These calculated values have been blurred a little, so none is exact

According to approximate r2SCAN, interstitial Mn, q = 0 in Hf0.5Zr0.5O2 in hafnia's polar orthorhombic form, with Hf and Zr in alternate (001) planes (unpaired electrons: 1) (remark: If the spin changes on the way, to 3 unpaired electrons, the barrier in r2SCAN could be as low as 1.76 eV; If the spin changes on the way, to 3 unpaired electrons, the barrier in HSE06 could be as low as 1.50 eV) has a hopping barrier for long-range diffusion (along [1 0 0]) of 2.28 eV.
At the approximate HSE06 level, a nearest-neighbor pair of a Hf vacancy and S on the O site in monoclinic HfO2 (P21/c) (remark: S_O–v_Hf(0) can rearrange into a lower defect; S_O–v_Hf can rearrange into a lower defect; the host may rearrange around v_Hf(0)) shows a neutral-state association energy of 7.14 eV.
At the approximate r2SCAN level, interstitially diffusing Ru with charge +2 in BN (hexagonal) shows a migration barrier (within the (0 0 1) plane) of 2.67 eV.
At the approximate HSE06 level, N at an O site next to a Zn atom occupying an In site in bixbyite In2O3 shows a complex binding energy for total charge +3 of 2.21 eV.
At the approximate r2SCAN level, interstitial Ni carrying total charge +2 in monoclinic ZrO2 (remark: At the highest saddle the closed shell isn't the lowest electronic state; If the spin changes on the way, to 2 unpaired electrons, the barrier in r2SCAN could be as low as 3.06 eV; If the spin changes on the way, to 2 unpaired electrons, the barrier in HSE06 could be as low as 2.79 eV) shows a kinetic barrier to long-range diffusion (within the (1 0 0) plane) of 4.05 eV.
According to approximate HSE06, a defect pair of a S-for-C substitution and a vanadium-for-Si substitution in 4H-SiC (P63mc, No. 186) has a binding energy (positive if they attract) (S_C(+2) + vanadium_Si(+1) → S_C–vanadium_Si(+3)) of -0.01 eV.
At the approximate HSE06 level, Fe on Ga's site next to Sn on Ga's site in wurtzite GaN (P63mc) shows a binding energy for E_F pinned at mid-gap of 0.15 eV.
According to approximate HSE06, the Sn_In substitutional defect with W substituting for In as its nearest neighbour in crystalline InGaZnO4, with Ga and Zn ordered in rows (remark: at or just beyond a band edge in HSE06) has a E(+2/+1) − E_VBM of 3.42 eV.
According to approximate HSE06, a complex of a Hf atom occupying a Ge site and the Ge vacancy in hexagonal GeO2 (remark: v_Ge can rearrange into a lower defect) has a complex binding energy for total charge 0 of 2.1 eV.
At the approximate HSE06 level, Br_int carrying total charge +1 in HfSiO4 (zircon-type) shows a rate-limiting migration barrier (along [0 0 1]) of 0.47 eV.
At the approximate HSE06 level, a complex of Be replacing a Ga atom and a Te atom occupying an As site in zinc-blende GaAs (F-43m) shows a binding energy (positive if they attract) (Be_Ga(-1) + Te_As(+1) → Be_Ga–Te_As(0)) of 0.3 eV.
At the approximate HSE06 level, substitutional C on the Si sublattice in alpha-quartz SiO2 (P3221) (remark: some electrons of C_Si(-2) may be the host's own; the host may rearrange around C_Si(-2)) shows a (0/-2) level measured from the valence band maximum of 7.18 eV.
According to approximate HSE06, C at a site normally held by Si and C on the N sublattice side by side in β-Si3N4 has a stabilization energy of the pair in C_N(+1) + C_Si(+1) → C_N–C_Si(+2) of 0.77 eV.